Y3AlGaP3O15 in C2/m, monoclinic, at 300 K / ML-DFT (r2SCAN) / wave-like tunneling share of κL in percent 12.4